Pb13H14Br2SiZr (P-1)
functional: ML-HSE06
predicted band-gap energy: 0.41 eV